{"compound": "Si-Al-Y-O glass (cation ratio Si:Al:Y = 57:32:11)", "method": "ML-DFT-r2SCAN", "remark": "a learned potential made the glass", "formation energy [eV/atom]": -3.07}